* hexagonal TiV$_{2}$B$_{6}$ (space group P6/mmm): ML-r2SCAN v$_{l}$ 10.50 km/s
* hexagonal BaCdGa (space group P$\bar{6}$m2): ML-r2SCAN ε″ (interband, 0.75 eV) 26.6
* tetragonal Co$_{4}$ZnIn$_{5}$ (space group P4/mmm): ML-r2SCAN position of the reflectivity dip 468 nm
* Li2Al2SiS6 (space group Pmn21): ML-r2SCAN largest longitudinal piezoelectric charge coefficient 5.1 pC/N